Properties predicted by machine learning for possibly hypothetical materials (not simulated directly)

ML-DFT-r2SCAN gives a-CoYZr (atomic ratio Co:Y:Zr = 71:20:9) (remark: a learned potential made the glass) a ⟨CN⟩ of 12.0. ML-r2SCAN+rVV10 gives non-crystalline SiB0.121C0.212N0.182 (2.329 g/cm3) (remark: a learned potential made the glass; the potential biases the coordination) a ⟨CN⟩ of 3.7. ML-r2SCAN+rVV10 gives amorphous P31As4Se65 (remark: a learned potential made the glass) a ⟨CN⟩ of 2.4. ML-DFT-r2SCAN predicts that a-FeWB (atomic ratio Fe:W:B = 66:8:26) (remark: a learned potential made the glass) has a ⟨CN⟩ of 12.1. ML-r2SCAN+rVV10 gives non-crystalline AsTeSe (atomic ratio As:Te:Se = 13:8:79) (remark: a learned potential made the glass) a ⟨CN⟩ of 2.2. ML-DFT-r2SCAN gives B27Co61P12 glass (remark: a learned potential made the glass) a ⟨CN⟩ of 11.3. ML-r2SCAN+rVV10 predicts that non-crystalline NiSiCH (atomic ratio Ni:Si:C:H = 6:53:30:11, 2.366 g/cm3) (remark: a learned potential made the glass; the potential biases the coordination) has a ⟨CN⟩ of 4.0. ML-r2SCAN+rVV10 gives non-crystalline GeBSe (atomic ratio Ge:B:Se = 48:17:35) (remark: a learned potential made the glass) a ⟨CN⟩ of 3.5.